Estimates for ideal, clean interfaces

Formula, Method, Remark, Result
SrMg (110) [Pm-3m] with an YNi2 (110) [Fd-3m] overlayer, ML-r²SCAN+rVV10, -, work per unit area to separate the interface into two free surfaces 2.17 J/m2
P-3m1 ZrS2(0001) on P4/nmm NaMgAs(001), ML-r²SCAN+rVV10, -, work per unit area to separate the interface into two free surfaces 0.51 J/m2
Al3Sc (111) in contact with FeB-structured ZrSi (210), ML-r²SCAN+rVV10, "this method has passed no lab check, and failed one on pairs that react", reversible work per unit area to separate the interface into two free surfaces 2.51 J/m2
Hf (0001) [P63/mmc] with a Pt2Si (112) [I4/mmm] overlayer, ML-r²SCAN+rVV10, -, work per unit area to separate the interface into two free surfaces 4.66 J/m2